{"formula": "AlHf₂O₃", "sg": "Amm2, orthorhombic", "xc": "ML-DFT-r2SCAN", "estimated band gap [eV]": 0.00}
{"formula": "In0.25Ga0.75As/In0.5Al0.5As0.875P0.125 on GaAs(001)", "xc": "ML-HSE06 + spin-orbit coupling", "remark": "this method failed a lab check", "hole barrier from the first layer into the second [eV]": 0.28}
{"formula": "Ru(0001) on Ta3N5(110) (pseudobrookite structure)", "xc": "ML-r²SCAN+rVV10 with HSE06 band edges", "electron barrier [eV]": 0.57}
{"formula": "tetragonal BaO₂(001)/tetragonal Pb₂ZrTiO₆(100) [perovskite (110)] heterostructure", "xc": "ML-r²SCAN+rVV10 with HSE06 band edges", "valence offset (film less substrate) [eV]": -0.11}